Surrogate-model predictions

Ga2O3 [C2/m], B migration by the interstitial mechanism, β-phase, charge -1 | ML-DFT-r2SCAN | migration barrier 1.63 eV
hexagonal SiC [P63mc, no. 186], interstitial bismuth (Bi_i) diffusion, 4H, +1 charge state | ML-estimated DFT-r2SCAN | migration barrier 2.68 eV
Cu2O [Pn-3m], In migration by the interstitial mechanism, cuprite, charge +1 | ML-predicted DFT-r2SCAN | migration barrier 0.43 eV
HfO2 [P21/c], N migration by the interstitial mechanism, monoclinic, charge +3 | ML-estimated DFT-HSE06 | migration barrier 1.95 eV
hexagonal WSe2 [P63/mmc, no. 194], interstitial zirconium (Zr_i) diffusion, bulk 2H, +1 charge state | ML-DFT-r2SCAN | migration barrier 1.8 eV
BeO [P63mc], In migration by the interstitial mechanism, wurtzite, charge +1 | ML-estimated DFT-r2SCAN | migration barrier 1.24 eV
cubic BAs [F-43m, no. 216], interstitial bromine (Br_i) diffusion, zinc-blende, +3 charge state | ML-predicted DFT-r2SCAN | migration barrier 2.32 eV
tetragonal SrTiO3 [I4/mcm, no. 140], interstitial molybdenum (Mo_i) diffusion, tetragonal, +2 charge state | estimated DFT-r2SCAN | migration barrier 1.73 eV